Estimates, from a fitted model

Al1 Fe1 Ge2 Mn1 possesses an ML-estimated nanoindentation hardness of 4.76 GPa.